ML-HSE06 + spin-orbit coupling predicts that an Al0.625Ga0.375As0.6875P0.3125/ZnS0.6875Se0.25Te0.0625 heterostructure on GaAs(001) (remark: this method failed a lab check) has a conduction band offset (ZnS0.6875Se0.25Te0.0625 relative to Al0.625Ga0.375As0.6875P0.3125) of -0.11 eV. ML-HSE06 + spin-orbit coupling gives an AlxGa1−xAs (x = 0.125)/aluminum phosphide heterostructure on InP(001) (remark: this method failed a lab check) a conduction band offset (AlP relative to Al0.125Ga0.875As) of -0.08 eV. ML-HSE06 + spin-orbit coupling predicts that an In0.5Ga0.5As0.9375Sb0.0625/InxGa1−xP (x = 0.9375) heterostructure on GaAs(001) (remark: this method failed a lab check) has a conduction band offset (In0.9375Ga0.0625P relative to In0.5Ga0.5As0.9375Sb0.0625) of 0.23 eV. ML-HSE06 + spin-orbit coupling predicts that an aluminum arsenide/InxGa1−xAs (x = 0.5) heterostructure on InP(001) (remark: this method failed a lab check) has a conduction band offset (In0.5Ga0.5As relative to AlAs) of -0.59 eV. ML-HSE06 + spin-orbit coupling gives an InxGa1−xP (x = 0.5)/AlxGa1−xP (x = 0.3125) heterostructure on GaAs(001) (remark: this method failed a lab check) a conduction band offset (Al0.3125Ga0.6875P relative to In0.5Ga0.5P) of -0.21 eV. ML-HSE06 + spin-orbit coupling predicts that a GaAs1−xSbx (x = 0.5)/zinc sulfide heterostructure on InAs(001) (remark: this method failed a lab check) has a conduction band offset (ZnS relative to GaAs0.5Sb0.5) of 0.09 eV. ML-HSE06 + spin-orbit coupling gives a HgxZn1−xSe (x = 0.625)/gallium antimonide heterostructure on InP(001) (remark: this method failed a lab check) a conduction band offset (GaSb relative to Hg0.625Zn0.375Se) of 1.25 eV. ML-HSE06 + spin-orbit coupling gives a germanium/InxAl1−xP (x = 0.125) heterostructure on Si0.8125Ge0.1875(001) (remark: this method failed a lab check) a conduction band offset (In0.125Al0.875P relative to Ge) of -0.36 eV. ML-HSE06 + spin-orbit coupling predicts that Al0.25Ga0.75As0.1875P0.8125/ZnSe0.8125Te0.1875 on InP(001) (remark: this method failed a lab check) has a conduction band offset (ZnSe0.8125Te0.1875 relative to Al0.25Ga0.75As0.1875P0.8125) of 0.13 eV. ML-HSE06 + spin-orbit coupling predicts that an InxGa1−xP (x = 0.25)/In0.1875Ga0.8125As0.75Sb0.25 heterostructure on In0.0625Ga0.9375P(001) (remark: this method failed a lab check) has a conduction band offset (In0.1875Ga0.8125As0.75Sb0.25 relative to In0.25Ga0.75P) of -0.36 eV. ML-HSE06 + spin-orbit coupling predicts that a GaP1−xSbx (x = 0.375)/GaAs1−xSbx (x = 0.875) heterostructure on In0.35Ga0.65As(001) (remark: this method failed a lab check) has a conduction band offset (GaAs0.125Sb0.875 relative to GaP0.625Sb0.375) of 0.08 eV. ML-HSE06 + spin-orbit coupling predicts that a gallium antimonide/AlxGa1−xSb (x = 0.375) heterostructure on InAs0.6875P0.3125(001) (remark: this method failed a lab check) has a conduction band offset (Al0.375Ga0.625Sb relative to GaSb) of 0.23 eV. ML-HSE06 + spin-orbit coupling predicts that InP/In0.875Al0.0625Ga0.0625As on GaAs(001) (remark: this method failed a lab check) has a conduction band offset (In0.875Al0.0625Ga0.0625As relative to InP) of -0.36 eV. ML-HSE06 + spin-orbit coupling gives a germanium/Si0.28125Ge0.59375Sn0.125 heterostructure on Si(001) (remark: this method failed a lab check) a conduction band offset (Si0.28125Ge0.59375Sn0.125 relative to Ge) of -0.22 eV. ML-HSE06 + spin-orbit coupling predicts that In0.625Al0.375As0.6875P0.3125/In0.25Al0.75Sb on InP(001) (remark: this method failed a lab check) has a conduction band offset (In0.25Al0.75Sb relative to In0.625Al0.375As0.6875P0.3125) of 0.37 eV. ML-HSE06 + spin-orbit coupling gives a zinc oxide/InxGa1−xN (x = 0.0625) heterostructure on ZnO(0001) (remark: this method failed a lab check) a conduction band offset (In0.0625Ga0.9375N relative to ZnO) of 0.14 eV.